A fitted model's guesses for known or invented materials (not first-principles results).

## Sc3In5O12 (R-3, #148)
ML-r2SCAN shifted to the HSE06 gap results
onset of direct absorption at 1 per μm: 4.3 eV

## Sr2C (Fm-3m)
ML-r2SCAN+SOC results
conduction spin splitting: 0 meV

## Ca2VBr8 (C2/m, #12)
ML-r2SCAN+U results
distance to the next valence band of its spin: 0.07 eV

## Mg33Zn3Cr2Te5 (C2/m, #12)
ML-r2SCAN+rVV10 results
net moment: 0.00 μB per atom